Properties predicted by machine learning for real and hypothetical materials (not calculations)

orthorhombic La4Sb2TeS in Imma by ML-r2SCAN+rVV10 => shear elastic modulus 34.6 GPa
rhombohedral cesium rubidium potassium phosphide (CsRbK4P2) in R-3m by ML-r2SCAN, quasi-harmonic to first order => average linear CTE at 300 K (r2SCAN) 33.6 ppm/°C
amorphous Cu34Sr26Si22Al18 oxide by ML-r2SCAN+rVV10 (remark: a learned potential made the glass) => energy of formation from the elements -2.68 eV per atom
LaAg3S3 in R-3 by ML-HSE06 hybrid DFT => estimated band gap 2.23 eV
Hf in Al at 900 K by ML-r2SCAN meta-GGA => ΔG_seg at grain boundaries -0.32 eV
LiSrPO4 in P31c, (10-11) surface, from the bulk band edges by ML-r2SCAN meta-GGA => VBM depth below vacuum 5.58 eV
rhombohedral sodium dysprosium selenide (NaDySe2) in R-3m, (0001) surface plane by ML-r2SCAN+rVV10 => surface energy per unit area 0.59 J m-2
rhombohedral Hf11Ta2P3C4N6 in R-3m by ML-DFT (PBEsol) => estimated band gap 0.00 eV